Fr2Ba3Mg2Sb2S10 (space group C2/m) was studied in ML-r2SCAN+rVV10 and r2SCAN, where its αe equals 3.07.

RbHf2As3O12 (space group R-3c) was studied in ML-r2SCAN meta-GGA, where its αe equals 2.88.

Ca2AcAl2H13 (space group P-3m1) was studied in ML-r2SCAN meta-GGA, where its αe equals 1.82.

Within ML-r2SCAN+rVV10 and r2SCAN, Ga3AgAs2Te2 (space group P-4m2) is found to have an αe of 0.069.

Within ML-r2SCAN meta-GGA, AgSnO5P (space group C2/c) is found to have an αe of 2.11.

Within ML-r2SCAN meta-GGA, Hf2Cu2O7 (space group C2/m) is found to have an αe of 2.52.

In2Ag2TeO3 (space group C2) was studied in ML-r2SCAN+rVV10 and r2SCAN, where its αe equals 0.48.

Within ML-r2SCAN+rVV10 and r2SCAN, alpha-dipotassium ditelluride is found to have an αe of 1.68.

Ag2Cd4TiSr3S10 (space group I-42m) was studied in ML-r2SCAN+rVV10 and r2SCAN, where its αe equals 2.64.

Within ML-r2SCAN meta-GGA, laurionite-type lead bromide hydroxide is found to have an αe of 4.1.

GaSbF (space group Cm) was studied in ML-r2SCAN+rVV10 and r2SCAN, where its αe equals 0.59.

Cs2RbNpO5 (space group Immm) was studied in ML-r2SCAN meta-GGA, where its αe equals 16.1.

Within ML-r2SCAN+rVV10 and r2SCAN, TiN2H14B2 (space group P1) is found to have an αe of 5.5.

VBiZnRaO6 (space group R3) was studied in ML-r2SCAN meta-GGA, where its αe equals 5.0.

Within ML-r2SCAN meta-GGA, Y3PO3 (space group C2/m) is found to have an αe of 2.56.

Within ML-r2SCAN meta-GGA, CoSi3P4 (space group I-42m) is found to have an αe of 0.123.

In2MgAs2 (space group P6_3/mmc) was studied in ML-r2SCAN+rVV10 and r2SCAN, where its αe equals 0.292.

Within ML-r2SCAN meta-GGA, NaLiB2N2H10 (space group P-1) is found to have an αe of 4.1.

Al2Sr2Se3S2 (space group P-3m1) was studied in ML-r2SCAN+rVV10 and r2SCAN, where its αe equals 1.20.

Within ML-r2SCAN meta-GGA, CdAg2SiSe2S2 (space group C2) is found to have an αe of 0.56.

Within ML-r2SCAN meta-GGA, NaBaTeP3O11 (space group C2/c) is found to have an αe of 8.3.

V4SrGeP2O14 (space group P-1) was studied in ML-r2SCAN meta-GGA, where its αe equals 7.2.

Within ML-r2SCAN meta-GGA, In5Y3S12 (space group C2/m) is found to have an αe of 1.42.

Within ML-r2SCAN meta-GGA, Hg6Nb3Mn2Tb9O28 (space group C2/m) is found to have an αe of 2.76.